compound	method	remark	n-SBH [eV]
Mo(110)/1L SnSe2 junction	ML-r2SCAN+rVV10 with HSE06 band edges	this method failed a lab check	0.49
Sb(0001)/1L ZrSe2 junction	ML-r2SCAN+rVV10 with HSE06 band edges	this method failed a lab check	0.21
Sb(01-12)/1L GeS junction	ML-r2SCAN+rVV10 with HSE06 band edges	this method failed a lab check	1.14
monolayer h-BN on Tl(10-10)	ML-r2SCAN+rVV10 with HSE06 band edges	this method failed a lab check	2.29